Q: What does ML-r2SCAN+rVV10 with HSE06 band edges give for Fm-3m LaTe(100) on Pnma Bi2S3(100) (remark: this method failed a lab check)?
A: The electron barrier is -0.36 eV.

Q: What does ML-r2SCAN+rVV10 with HSE06 band edges give for a carbon monovacancy (VC) in triclinic C₁₁H₁₈O₄ in #2 (remark: further charges may be stable)?
A: The transition level above valence band (+1/0) is 0.59 eV.

Q: What does ML-r2SCAN+rVV10 with HSE06 band edges give for CoGa₃ (111) on top of CaI₂ (0001) (remark: this method failed a lab check)?
A: The electron barrier is 1.47 eV.

Q: What does ML-r2SCAN+rVV10 give for non-crystalline S₀.₇₁Si₀.₁₆Al₀.₀₈Ag₀.₀₅ (remark: a learned potential made the glass)?
A: The formation energy is -0.42 eV/atom.

Task: estimate the ML-r2SCANh result for trigonal Al₂InAs₃ in #156.
Answer: static dielectric constant 10.8

Q: What does ML-r2SCAN with HSE06 band edges give for CuAl₂ deposited on diamond (110) (remark: this method failed a lab check)?
A: The electron barrier is 4.44 eV.

Q: What does ML-r2SCAN with HSE06 band edges give for substitutional sulfur on the oxygen site (SO) in triclinic Mo₁₀Ag₆O₃₃ in #2 (remark: further charges may be stable)?
A: The transition level above valence band (+1/0) is 0.72 eV.

Task: estimate the ML-DFT (r2SCAN) result for monoclinic Dy₂Te₃O₁₂ in #15.
Answer: hole mass 6.3 m_e

Task: estimate the ML-r2SCAN+rVV10 result for non-crystalline SiGeOx (Si:Ge = 96:4) (remark: a learned potential made the glass).
Answer: Young's modulus 67 GPa

Task: estimate the ML-DD-r2SCANH with spin-orbit coupling result for rhombohedral Y₃TlO₆ in #148.
Answer: predicted band gap 4.63 eV

Q: What does ML-hybrid DFT (HSE06) give for a niobium monovacancy (VNb) in orthorhombic Nb₃CsO₈ in #63 (remark: further charges may be stable)?
A: The transition level above valence band (+1/0) is 1.10 eV.

Q: What does ML-DFT (r2SCAN) give for hexagonal Al₂Ba in #191?
A: The formation energy is -0.23 eV/atom.

Q: What does ML-DFT (r2SCAN) give for monoclinic Y₃Si₃O₁₀F in #14 (remark: without LO-TO splitting)?
A: The highest zone-center phonon is 1087 cm-1.

Task: estimate the ML-r2SCAN with hybrid band edges result for amorphous Al₀.₇La₀.₃O₁.₅ on single-layer WSe₂ (remark: a learned potential made the glass; this method failed a lab check).
Answer: electron barrier 2.18 eV

Task: estimate the ML-DFT (r2SCAN) result for tetragonal B₂VO₂ in #139.
Answer: formation energy -1.56 eV/atom

Task: estimate the ML-DFT (r2SCAN) result for monoclinic AlMgCaLiSe₄ in #7.
Answer: static dielectric constant 7.9

Q: What does ML-DFT (r2SCAN) give for orthorhombic In₇BeSi₂H in #59?
A: The bulk modulus is 48.0 GPa.

Task: estimate the ML-DFT (r2SCAN) result for cubic ZnMg₃S₄ in #215.
Answer: electronic permittivity by r2SCAN 4.12

Q: What does ML-r2SCAN+rVV10 give for the V–O antisite pair in triclinic C₁₄H₁₃V₅OZn in #2 (charge: 0)?
A: The energy to exchange two nearby atoms is 5.33 eV.

Task: estimate the ML-DFT (r2SCAN) result for tetragonal IrZrSrGe₂ in #119.
Answer: plasma frequency 3.03 eV

Q: What does ML-DFT (r2SCAN) give for orthorhombic Be₂BaAs₂(001) surface in #62?
A: The ionization potential is 3.34 eV.

Task: estimate the ML-r2SCAN+U result for cubic MoNi₆O₈ in #225.
Answer: electron effective mass 3.1 m_e

Q: What does ML-hybrid DFT (HSE06) give for C24H20BrPO3 in P4mm?
A: The predicted band gap is 4.06 eV.

Task: estimate the ML-r2SCAN+rVV10 result for non-crystalline Sn₀.₃₃In₀.₂₆Al₀.₂₃Si₀.₁₈Ox (remark: a learned potential made the glass).
Answer: density 5.24 g/cm³

Q: What does ML-r2SCAN+rVV10 give for a RuO₂ (110) contact to single-layer phosphorene?
A: The unrelaxed work of separation is 2.14 J/m².

Q: What does ML-hybrid DFT (HSE06) give for a lithium interstitial defect (Liᵢ) in rhombohedral Ba₃Ta₂O₈ in #166 (remark: further charges may be stable)?
A: The transition level above valence band (+1/0) is 5.46 eV.

Q: What does ML-r2SCAN+rVV10 give for C12H32Cl2CuN4O8 in P3m1?
A: The hole mass is 17.6 m_e.

Q: What does ML-r2SCAN+rVV10 give for the Pd₅B₂ (201)/ThTe (110) interface (remark: this method failed a lab check)?
A: The work of separation is 2.86 J/m².

Task: estimate the ML-r2SCAN+rVV10 with HSE06 band edges result for the NaCl (110)/BaSnO₃ (100) heterojunction, fit 2.
Answer: valence offset (film less substrate) -0.52 eV

Q: What does ML-r2SCAN+rVV10 give for monolayer SnO on Sn(101)?
A: The unrelaxed work of separation is 0.34 J/m².

Task: estimate the ML-DFT (r2SCAN) result for triclinic Ca₄NaKSe₂N₂ in #2.
Answer: electron effective mass 0.35 m_e

Task: estimate the ML-hybrid DFT (HSE06) result for monoclinic NiCoRu₂O₆ in #14.
Answer: electronic permittivity 8.2